Estimates, from a fitted model

# ML-estimated forbidden gap [electronvolts]; ML-estimated compression modulus [GPa]; ML-estimated hardness H [GPa]; ML-estimated shear modulus μ [gigapascals]; ML-estimated static dielectric constant ε(0)
Al1.75Ga0.25O3 = 8.1 241 19 142 10.5
Rb0.5Li0.5InS2 = 3.2 32.2 1.8 15.3 8.6
Y1.3Gd0.7TiSnO7 = 3.9 182 11 91 30.8
ErCl2.7I0.3 = 5.3 21.3 1.2 9.7 6.4
Sn2SbSe0.24S1.76I3 (space group Cmcm) = 1.6 20.7 0.79 10.4 35.0
BaY2(P2O7)2 = 7.3 67 5.5 35.7 7.9
GeS0.3Te1.7 = 0.64 22.0 1.6 11.7 16.6
RbCuZrO3 = 3.0 72 5.0 30.9 13.5
Pb1.2Sn1.8Zr2S8 = 1.2 34.9 1.8 20.9 28.7
Na0.2K0.8Ag2PS4 = 2.9 42.0 1.6 14.6 9.4
Na2C10Br3N9 = 4.9 11.3 1.5 5.3 4.28
FeH4Br3N = 3.2 18.9 1.3 10.3 5.9
Zn1.94Cd0.06As2Se5 = 1.7 29.0 1.5 16.2 16.8
KHo2Ag3Te5 = 1.2 37.9 1.3 18.2 15.2
Eu2Ge2CuS6O = 2.0 53 3.0 25.0 11.1
Mn2SSe (space group P6_3mc) = 3.2 51 1.6 15.8 9.0
AgSiGaTe4 = 1.5 31.3 2.8 18.2 11.9
Rb4In4.9Pb0.1S9 = 2.9 25.3 1.4 12.6 9.5
Y0.04Tm1.96O3 = 5.4 150 9 69 11.7
FeBiW3O12 = 2.3 111 5.4 47.2 34.1
Re3S7F7 = 1.7 24.4 3.1 16.6 6.7
Ba2MnAg1.86Se2S0.5Te1.5 = 1.3 41.9 1.6 20.5 15.4
CdAg2SnSe3O (space group Cm) = 1.3 43.2 1.6 12.6 11.9
La3GaO6 = 5.1 125 7.6 49.4 16.7
Sr3V2(SeO4)4 = 2.7 52 3.3 25.7 11.4
Ge2.94Ti0.06Pr3O10.5 = 4.7 128 7.1 51 13.9
Sb1.88In0.12Se3 = 1.1 31.1 0.8 14.5 85
K0.8Rb0.2SbLa2S6 = 2.0 38.9 1.9 20.0 19.3
HK3O10Sm6 = 4.7 92 5.8 47.7 16.7
ZnCaSF = 3.2 70 3.1 36.6 13.0
Al1.8B0.2O3 (space group C2/m) = 7.6 179 14 88 7.4
Sm0.96Lu0.04ZnAsO = 1.9 88 5.5 42.2 23.9